Surrogate-model predictions

| compound | theory | remark | result |
|---|---|---|---|
| titanium nitride (001) on magnesium tungstate (010) (wolframite structure) | ML-estimated r²SCAN+rVV10 | this method failed a lab check: a work of adhesion's change between two substrates | ideal work of separation (W_sep) 0.8 J/m² |
| trigonal platinum diselenide (0001) grown on orthorhombic Ta5B6 (010) | ML-estimated r²SCAN+rVV10 | - | separation work 1.2 J/m² |